## Zr9Ir4S (Cmcm, #63)
ML-r2SCAN meta-GGA results
remark: without LO-TO splitting
highest Γ-point phonon frequency: 278 cm⁻¹

## Nb2VAs3Se15 (P-1, #2)
ML-r2SCAN meta-GGA results
remark: without LO-TO splitting
highest Γ-point phonon frequency: 348 cm⁻¹

## Rb5Li2La4SeS10 (P-1)
ML-r2SCAN+rVV10 results
remark: without LO-TO splitting
highest Γ-point phonon frequency: 394 cm⁻¹

## Ho2Ru2O7 (Fd-3m, #227)
ML-r2SCAN meta-GGA results
remark: without LO-TO splitting
highest Γ-point phonon frequency: 711 cm⁻¹

## CaGa2Se2S2 (Cccm, #66)
ML-r2SCAN+rVV10 results
remark: without LO-TO splitting
highest Γ-point phonon frequency: 381 cm⁻¹

## SmAcMg2O5 (P41212)
ML-r2SCAN meta-GGA results
remark: without LO-TO splitting
highest Γ-point phonon frequency: 673 cm⁻¹

## Cs2K4Pd3C6 (P31m, #157)
ML-r2SCAN meta-GGA results
remark: without LO-TO splitting
highest Γ-point phonon frequency: 1914 cm⁻¹

## KYP2S6 (P-1, #2)
ML-r2SCAN meta-GGA results
remark: without LO-TO splitting
highest Γ-point phonon frequency: 632 cm⁻¹

## wurtzite MnSe
ML-r2SCAN meta-GGA results
remark: without LO-TO splitting
highest Γ-point phonon frequency: 225 cm⁻¹

## Sr3YbNb2O9 (P-1, #2)
ML-PBEsol+U results
remark: without LO-TO splitting
highest Γ-point phonon frequency: 778 cm⁻¹

## CaIn2Te4 (Cccm, #66)
ML-r2SCAN+rVV10 results
remark: without LO-TO splitting
highest Γ-point phonon frequency: 202 cm⁻¹

## Co8AgGe3AsP9 (P-3, #147)
ML-r2SCAN meta-GGA results
remark: without LO-TO splitting
highest Γ-point phonon frequency: 428 cm⁻¹